Learned estimates of DFT results

Calculations on KBr(100) on a BeO(11-20) substrate with ML-r²SCAN+rVV10 with HSE06 band edges yield an Ev(KBr) - Ev(BeO) of 1.46 eV.

With ML-r²SCAN+rVV10 with HSE06 band edges, we obtain for Fm-3m PbS(100) on Pa-3 RuS2(100) an Ev(PbS) - Ev(RuS2) of 0.88 eV.

Calculations on Fm-3m BaTe(100) on Pbca ZnAs(001) with ML-r²SCAN+rVV10 with HSE06 band edges yield an Ev(BaTe) - Ev(ZnAs) of -0.77 eV.

Calculations on Be2C(111) on a Ta3N5(001) substrate with ML-r²SCAN+rVV10 with HSE06 band edges yield an Ev(Be2C) - Ev(Ta3N5) of 1.72 eV.